ML estimates for real and hypothetical materials.

HfPd$_2$Pt in Cmcm by ML-r²SCAN -> total solar absorptance of an opaque surface 46.1 %